ThPaAgHgCl6 in P-1 by ML-r2SCAN+U+rVV10 → mean electron effective mass 12 electron masses
Ca3Mg9Ti2SnO18 in Cc by ML-r²SCAN → mean electron effective mass 6 electron masses
Dy2Bi2TeSe3S2 in R3m by ML-HSE06 with spin-orbit coupling where it matters → mean electron effective mass 0.3 electron masses
Li3Cr3SiS8 in Pc by ML-r²SCAN → mean electron effective mass 2.3 electron masses